Estimated by a model fitted to DFT

TmTl (110) on Cr<sub>3</sub>C<sub>2</sub> (001); ML-estimated r2SCAN+rVV10; ideal work of separation (W<sub>sep</sub>): 3.24 J m⁻²
TaP (103) on CuS (0001); ML-estimated r2SCAN+rVV10; ideal work of separation (W<sub>sep</sub>): 1.46 J m⁻²
SrSb<sub>2</sub>O<sub>6</sub> (10-11) on Si<sub>2</sub>N<sub>2</sub>O (110); ML-estimated r2SCAN+rVV10; ideal work of separation (W<sub>sep</sub>): 1.8 J m⁻²
Cu<sub>3</sub>TaTe<sub>4</sub> (110) on orthorhombic SrZrO<sub>3</sub> (001); ML-estimated r2SCAN+rVV10; ideal work of separation (W<sub>sep</sub>): 0.79 J m⁻²